InGa2P3 (space group Cc) was studied in ML-r²SCANh (remark: without LO-TO splitting), where its highest Γ-point phonon frequency equals 379 cm⁻¹.
tetragonal Ca2MgN2 (space group I4/m, #87) was studied in ML-r²SCAN+rVV10, where its predicted band-gap energy equals 1.34 eV.
Within ML-DFT-HSE06, orthorhombic BeAu2SiSe4 (space group I222, #23) is found to have a predicted band-gap energy of 1.66 eV.
Within ML-DFT-r2SCAN, a dilute B solute in hexagonal Zr (space group P6/mmm, #191) is found to have a ΔH_sol (elemental solute reference) of 0.11 eV.